| Crystal | Space group | System | Theory | Formation enthalpy [eV] |
|---|---|---|---|---|
| orthorhombic Pd₈Au₇In₃ | Cmmm, no. 65 | neutral vacant palladium site, Pd-rich | ML-r2SCAN meta-GGA | 0.8 |
| monoclinic Pb₃GeO₅ | P2₁, no. 4 | neutral vacant oxygen site, O-rich | ML-r2SCAN meta-GGA | 3.2 |
| rhombohedral SrAgZn₂ | R3m, no. 160 | neutral vacant strontium site, Sr-rich | ML-r2SCAN meta-GGA | 2.3 |
| hexagonal ZrNbGa | P6₃/mmc, no. 194 | neutral vacant niobium site, Nb-rich | ML-r2SCAN meta-GGA | 2.3 |
| monoclinic Nb₂S₃ | P2₁/m, no. 11 | neutral vacant sulfur site, S-rich | ML-r2SCAN meta-GGA | 3.2 |
| trigonal YAlTeO₆ | P3̄1c, no. 163 | neutral vacant aluminum site, Al-rich | ML-r2SCAN+U | 13.7 |
| monoclinic Cu₅Se₂O₂ | P2₁/c, no. 14 | neutral vacant copper site, Cu-rich | ML-r2SCAN meta-GGA | 0.3 |
| orthorhombic BaZnTe₂O₇ | Ama2, no. 40 | neutral vacant oxygen site, O-rich | ML-r2SCAN meta-GGA | 2.0 |